Estimates from a network trained on simulations

formula, symmetry, case, method, remark, result
"amorphous cobalt-niobium-aluminum-boron (37 at.% Co, 18 at.% Nb, 11 at.% Al and 34 at.% B)", -, -, ML-r2SCAN meta-GGA, a learned potential made the glass, energy of formation ΔE_f -0.2 eV/atom
Gd8Zn8InGa3, R-3c, (01-12) facet, ML-r2SCAN meta-GGA, -, specific surface energy 1.2 J/m^2
Cr12P5, I4/m, -, ML-r2SCAN meta-GGA, -, plasma frequency 1.6 eV
YIn2Bi, P4/mmm, -, ML-DFT (PBEsol), -, shear modulus of elasticity 18 GPa
Sr5Ge2N6, C2/m, C on N's site, ML-r2SCAN with HSE06 band edges, further charges may be stable, E(0/-1) - E_VBM 1.4 eV
Ca2MgP2, Cmc2_1, -, ML-r2SCAN+rVV10, -, m_e* 0.4 m₀
C18H12Br2O2, P2_1, (021) facet, ML-r2SCAN+rVV10, -, ionization energy 5.5 eV
CuMnAs (110) on AgAlSe2 (101), -, -, ML-r2SCAN+rVV10 with HSE06 band edges, this method failed a lab check, n-type Schottky barrier 0.9 eV
1L-MoTe2 contacted by Pt (110), -, -, ML-r2SCAN+rVV10 with HSE06 band edges, this method failed a lab check, n-type Schottky barrier 0.8 eV
Co3C, P-6m2, (21-31) facet, ML-r2SCAN meta-GGA, -, specific surface energy 2.1 J/m^2
Ga3SiO, Cm, -, ML-r2SCAN meta-GGA, -, plasma frequency 3.7 eV
Ca4V6O19, P-1, Ca vacancy defect, ML-HSE06 hybrid DFT, further charges may be stable, E(0/-1) - E_VBM 1.3 eV
crystalline Nb3ScC4 on amorphous Al2O3, -, -, ML-r2SCAN meta-GGA, a learned potential made the glass, ideal work of separation with unrelaxed surfaces 1.6 J/m^2
Sc5Zr4N10, P-1, "neutral N vacancy defect, N-rich", ML-r2SCAN meta-GGA, -, E_f 3.6 eV
Mg5Si3As6Se2, I-43m, -, ML-HSE06 hybrid DFT, -, estimated E_g 2.3 eV
amorphous La92Al8 oxynitride with 31% N, -, -, ML-r2SCAN+rVV10, a learned potential made the glass, energy of formation ΔE_f -2.9 eV/atom
Fe3Ge on c-BN(110), -, -, ML-r2SCAN with HSE06 band edges, this method failed a lab check, n-type Schottky barrier 2.9 eV
LaHfSnBiO7, P2_1, "(001) facet, from the bulk band edges", ML-HSE06 hybrid DFT, -, ionization energy 6.2 eV
Ag2CrF8, P2_1/c, -, ML-r2SCAN meta-GGA, -, m_e* 5 m₀
Rb2HgB9Se9, P-1, -, ML-r2SCAN+rVV10, -, m_e* 0.8 m₀
Be5Te3S2, C2, -, ML-r2SCAN meta-GGA, -, estimated E_g 2.5 eV
ZnSbCl7, P2_1/c, -, ML-r2SCAN+rVV10, -, E_f -1.1 eV/atom
1L-GaSe contacted by HfSiS, -, -, ML-r2SCAN+rVV10 with HSE06 band edges, this method failed a lab check, n-type Schottky barrier 1.4 eV
Al4O3(AsO4)2, R32, evaluated at temperature T = 300 K, ML-r2SCAN meta-GGA, -, isotopically pure lattice thermal conductivity 11 W/(m·K)
Au, P6_3/mmc, (10-11) facet, an ML model of the study of adsorption in HSE06+D4 (starting from r2SCAN's structures), -, H adsorption energy (HSE06+D4) 0.0 eV
KZn4AsP2, R-3m, -, ML-HSEsol, -, high-frequency dielectric constant 9
Ba2HgSe3, Pnma, -, ML-r2SCAN+rVV10, -, m_e* 0.25 m₀
Mg5Zr6C4O25, Cc, -, ML-r2SCAN meta-GGA, -, effective mass (holes) 15 m₀
Ta2O5 (111) covered by Pb (001), -, -, ML-r2SCAN+rVV10 with HSE06 band edges, -, n-type Schottky barrier 0.9 eV
SrTaO2(PO4), P21/c, "(010) surface, from the bulk band edges", ML-r2SCAN meta-GGA, -, ionization energy 7.1 eV
ScMoO4, Pbcn, -, ML-r2SCAN meta-GGA, -, m_e* 2.2 m₀
C20H18N8NiS4, P-1, -, ML-r2SCAN+rVV10, -, E_f 0.0 eV/atom